Surrogate-model predictions

ML-HSE06 predicts that N at an O site next to a Fe atom at an interstitial site in β-Ga2O3 (remark: shallow levels aren't counted) has a depth of the +3/+2 level below the CBM of 3.13 eV.
estimated HSE06 gives a single Si vacancy directly beside La at a site normally held by Si in silicon a binding energy (positive if they attract) (La_Si(-1) + v_Si(0) → La_Si–v_Si(-1)) of 3.75 eV.
surrogate r2SCAN predicts that W_Be bound to a nearest-neighbour Be vacancy in the 0 charge state in wurtzite BeO has an energy barrier for diffusion (excluding formation) of 2.68 eV.
ML-HSE06 predicts that Ca at a site normally held by Zr immediately neighbouring C occupying one Zr site in monoclinic ZrO2 (P21/c) has a binding energy when E_F lies at the conduction band's bottom of -0.89 eV.